Machine-learning estimates, not calculations

compound; method; work per unit area to separate the interface into two free surfaces [J m⁻²]
Amm2 BaTiO3(010) on F-43m BeS(110); ML-predicted r2SCAN+rVV10; 1.25